Throughout this document, values are a machine-learned model's estimates of what the named functional would produce, not calculations or measurements. Some random noise has been added.

Checked the ML-DFT-r2SCAN interface segregation energy for S occupying one Si site at the interface of Si(110) with an overlayer of PdCu₃ (remark: an idealized interface) and got about -2.1 eV.
For reference, the ML-DFT-r2SCAN segregation energy for an extra H atom between lattice sites at an interface site in the Ni₃Ge (Cu3Au type)/Si(110) stack (remark: an idealized interface) is -1.09 eV.
Note that the ML-DFT-r2SCAN best-site segregation energy (interface minus semiconductor interior) for Pd at an interstitial site at the Si(111) face beneath a layer of Ti₂Ga₃ (remark: an idealized interface) is -2.1 eV.
According to ML-DFT-r2SCAN, the segregation energy per atom (most stable interface position minus a position inside the semiconductor) for one Zr atom in an interstitial position at the interface between Hf₅Ge₃ and Si(111) (remark: an idealized interface) equals -3.41 eV.
With the ML-DFT-r2SCAN functional, the interfacial segregation energy (energy at the preferred interface site, taking the semiconductor interior as zero) for the Te_Ge substitutional defect sitting between the a-Al₀.₈Y₀.₂O₁.₅ film and the Ge(100) surface (remark: an idealized interface; a learned potential made the glass) works out to about -1.30 eV.
The interfacial segregation energy obtained with ML-DFT-r2SCAN for Se occupying one Si site at the junction of a-Al₂Ti₂O₇ and Si(100) (remark: an idealized interface; a learned potential made the glass) is -1.0 eV.
ML-DFT-r2SCAN predicts the segregation energy (best interface site versus semiconductor bulk, negative values favour pile-up) for Zr at an interstitial site located at the Si(100)/CoAl boundary (remark: an idealized interface) to be -2.8 eV.
Here the bulk-to-interface transfer energy (dopant energy at the best interface site minus that in the semiconductor) for the ScSi/Si(111) heterointerface hosting substitutional In on the Si site (remark: an idealized interface) is given by ML-DFT-r2SCAN as -1.44 eV.
The ML-DFT-r2SCAN solute segregation energy (energy with the dopant at its preferred interface site less that with it in the semiconductor) for the N interstitial at the buried interface of TiN-covered Ge(110) (remark: an idealized interface) is -3.14 eV.
With ML-DFT-r2SCAN, the interface segregation energy (referenced to the dopant inside the semiconductor, negative if the best interface site attracts it) for an extra F atom between lattice sites in the interfacial region of a-Ta₀.₆Si₀.₄O₂.₃/Si(100) (remark: an idealized interface; a learned potential made the glass) is -1.5 eV.
When a single Al interstitial at the boundary between Si(100) and a film of a-Y₀.₆B₀.₄O₁.₅ (remark: an idealized interface; a learned potential made the glass) is treated with ML-DFT-r2SCAN, the bulk-to-interface transfer energy (dopant energy at the best interface site minus that in the semiconductor) is -1.3 eV.
We consider NbB on Si(100) with a single Fe interstitial at the interface (remark: an idealized interface), for which the ML-DFT-r2SCAN bulk-to-interface segregation energy is -2.53 eV.
ML-DFT-r2SCAN puts the best-site segregation energy for interstitial Cl at the plane of contact between TaC (rock salt) and Ge(110) (remark: an idealized interface) at -2.55 eV.
Note on substitutional Ge at the WGe₂/Si(100) interface (remark: an idealized interface): segregation energy (dopant energy at the best interface site minus that inside the semiconductor) with ML-DFT-r2SCAN is about 0.1 eV.
Property: interface segregation energy (referenced to the dopant inside the semiconductor, negative if the best interface site attracts it); system: C at a site normally held by Si placed at the a-Ga₀.₉Al₀.₁O₁.₅-on-Si(100) interface (remark: an idealized interface; a learned potential made the glass); ML-DFT-r2SCAN value: -1.2 eV.
Based on ML-DFT-r2SCAN, the bulk-to-interface transfer energy (dopant energy at the best interface site minus that in the semiconductor) for the Zn interstitial at an interface site in the TiNi₂Ga (relaxed from COD 1522461)/Si(111) stack (remark: an idealized interface) is estimated at -1.18 eV.
As for HfRu on Si(100) with the N_Si substitutional defect at the interface (remark: an idealized interface), the interface segregation energy (lowest-energy interface site minus semiconductor bulk site) with ML-DFT-r2SCAN comes out at -1.62 eV.
